Values estimated by a neural network for materials that may not exist (not simulated directly).

Task: estimate the ML-r²SCAN+rVV10 with HSE06 band edges result for V₂O₅(001) [P2₁/m]/PbF₂(110) [Fm3̄m].
Answer: valence offset (film less substrate) -1.90 eV

Q: What does ML-r²SCAN+rVV10 with HSE06 band edges give for PbS(110) [Fm3̄m]/Mg₂Sn(111) [Fm3̄m]?
A: The valence offset (film less substrate) is -1.06 eV.

Q: What does ML-r²SCAN+rVV10 with HSE06 band edges give for Bi₂O₂Se(103) [I4/mmm]/ZnGeP₂(110) [I4̄2d]?
A: The valence offset (film less substrate) is -0.60 eV.

Task: estimate the ML-r²SCAN+rVV10 with HSE06 band edges result for ZrO₂(111̄) [P2₁/c]/TaRuSb(110) [F4̄3m].
Answer: valence offset (film less substrate) -3.52 eV

Task: estimate the ML-r²SCAN+rVV10 with HSE06 band edges result for SnO₂(100) [P4₂/mnm]/La₂O₂Te(103) [I4/mmm].
Answer: valence offset (film less substrate) -2.94 eV

Q: What does ML-r²SCAN+rVV10 with HSE06 band edges give for RbH(100) [Fm3̄m]/InP(111)B [F4̄3m]?
A: The valence offset (film less substrate) is -1.26 eV.

Q: What does ML-r²SCAN+rVV10 with HSE06 band edges give for Pb₂O₃(100) [P2₁/c]/KPrS₂(101̄4) [R3̄m] (remark: 4f levels left out)?
A: The valence offset (film less substrate) is -0.53 eV.

Q: What does ML-r²SCAN+rVV10 with HSE06 band edges give for InNbO₄(010) [P2/c]/CuAlS₂(101) [I4̄2d]?
A: The valence offset (film less substrate) is -2.62 eV.